Machine-learning estimates, not calculations

ML-estimated HSE06 predicts that the nearest-neighbour pair of one Ti atom in place of a host Be atom and F substituting for O in wurtzite BeO (remark: shallow levels aren't counted) has a transition level for +2/+1 relative to the VBM of 4.19 eV.
estimated HSE06 gives Pd on C's site next to interstitial C in diamond (remark: shallow levels aren't counted) a transition level below conduction band (+2/+1) of 4.8 eV.
estimated HSE06 gives a nearest-neighbor pair of a F_i interstitial and Sb replacing a Zn atom in wurtzite ZnO (remark: shallow levels aren't counted) a ε(+1/0) referenced to the valence band edge of 2.06 eV.
ML-estimated HSE06 predicts that Cl on Si's site next to Cu on Si's site in c-Si has an energy lowering upon pairing, Cl_Si(+2) + Cu_Si(-1) → Cl_Si–Cu_Si(+1) of 3 eV.
ML-HSE06 predicts that a complex of Na replacing a Hf atom and interstitial N in monoclinic HfO2 [P21/c] has a charge-conserving binding energy for Na_Hf(-3) + N_i(+2) → Na_Hf–N_i(-1) of 2.66 eV.
ML-estimated r2SCAN gives the +3 state of Co_Si bound to a nearest-neighbour Si vacancy in SiC [F-43m] (3C) an energy barrier for diffusion (excluding formation) of 6.15 eV.
estimated HSE06 gives a La atom occupying an Al site beside Ba at an Al site in alpha-Al2O3 [R-3c] a complex binding energy, Ba_Al(+1) + La_Al(0) → Ba_Al–La_Al(+1) of 0.8 eV.
ML-predicted HSE06 predicts that Li at an interstitial site directly beside interstitial N in monoclinic Ga2O3 (remark: shallow levels aren't counted) has a transition level above valence band (+1/0) of 2.12 eV.
ML-estimated HSE06 gives P on O's site next to Re on Hf's site in Hf0.5Zr0.5O2 in hafnia's polar orthorhombic form, with Hf and Zr in alternate (001) planes a pair binding energy (P_O(+1) + Re_Hf(+1) → P_O–Re_Hf(+2)) of 1.76 eV.
ML-predicted HSE06 gives a nearest-neighbor pair of Cl in place of one O atom and a Cl atom occupying a N site in orthorhombic Si2N2O (remark: shallow levels aren't counted) a thermodynamic charge transition level (+3/+1) from the valence band of 2.85 eV.
ML-HSE06 gives the Zn_Cd-Cr_i pair in zinc-blende CdTe [F-43m] (remark: shallow levels aren't counted) a transition level above valence band (+2/+1) of 0.36 eV.
ML-r2SCAN predicts that the +1 state of interstitial K in germanium has a migration barrier of 1.34 eV.
ML-estimated HSE06 predicts that Cl substituting O and migrating via a O vacancy in charge state +1 in bixbyite Sc2O3 has a migration barrier of 3.69 eV.
ML-HSE06 gives a F_i interstitial beside a S atom occupying a N site in wurtzite GaN an equilibrium binding energy at the conduction band's bottom of 0.67 eV.
surrogate HSE06 gives interstitial F in charge state +1 in Y2O3 [Ia-3] (bixbyite) a long-range migration barrier of 2.43 eV.
estimated HSE06 gives interstitial iron beside boron substituting for aluminum in rhombohedral LaAlO3 (remark: shallow levels aren't counted) a +4/+3 charge-state transition energy above the VBM of 0.5 eV.